Surrogate-model predictions

Calculations on the NaBr(100) (Fm-3m)/CdS(10-10) (P6_3mc) interface with ML-estimated r2SCAN+rVV10 yield a work of separation of 0.3 J m⁻². With ML-estimated r2SCAN+rVV10, we obtain for the V(110) (Im-3m)/YNiSb(110) (F-43m) interface (remark: this method failed a lab check: work of separation) a work of separation of 3.04 J m⁻². With ML-estimated r2SCAN+rVV10, we obtain for the NbPd3(101) (I4/mmm)/Si2N2O(100) (Cmc2_1) interface (remark: this method failed a lab check: work of separation) a work of separation of 3.19 J m⁻². With ML-estimated r2SCAN+rVV10, we obtain for the Ca(110) (Fm-3m)/Cu(111) (Fm-3m) interface a work of separation of 2.05 J m⁻². With ML-estimated r2SCAN+rVV10, we obtain for Ni(111) deposited on NbSi2(11−21) (remark: this method has passed no lab check, and failed one on pairs that react) a work of separation of 4.41 J m⁻². Calculations on the NbPd3(001) (I4/mmm)/MgAs4(101) (P4_12_12) interface with ML-estimated r2SCAN+rVV10 (remark: this method failed a lab check: work of separation) yield a work of separation of 2.48 J m⁻². Calculations on Fm-3m Co2FeAl(111) on P4/mmm TaRu(101) with ML-estimated r2SCAN+rVV10 yield a work of separation of 4.49 J m⁻². Calculations on the CsAu(110) (Pm-3m)/ZrCoBi(110) (F-43m) interface with ML-estimated r2SCAN+rVV10 yield a work of separation of 1.3 J m⁻². With ML-estimated r2SCAN+rVV10, we obtain for the ZnCl2(100) (Pna2_1)/NaI(100) (Fm-3m) interface a work of separation of 0.36 J m⁻². With ML-estimated r2SCAN+rVV10, we obtain for Pnma ZrGe(001) on Pm-3n Mo3Si(110) a work of separation of 3.85 J m⁻². Calculations on P63/mcm Hf5Ge3(10-10) on Pnma NdGaO3(100) with ML-estimated r2SCAN+rVV10 (remark: this method failed a lab check: work of separation) yield a work of separation of 3.08 J m⁻². Calculations on I4/mcm Co2B(101) on Pm-3m TiIr3(110) with ML-estimated r2SCAN+rVV10 yield a work of separation of 5.24 J m⁻².